Estimated by a model fitted to DFT

When Sr on Zr's site next to Ta on Zr's site in monoclinic ZrO2 [P21/c] is calculated with ML-estimated HSE06, the E_bind for Sr_Zr′′ + Ta_Zr^{•} → (Sr_Zr-Ta_Zr)′ (energy cost of separating the pair) is 0.51 eV.
When a germanium-for-lanthanum substitution neighboring a boron-for-lanthanum substitution (GeLa–BLa) in hexagonal La2O3 [No. 164] is calculated with ML-estimated HSE06 (remark: shallow levels aren't counted), the transition level (3−/5−) above Ev is 4.85 eV.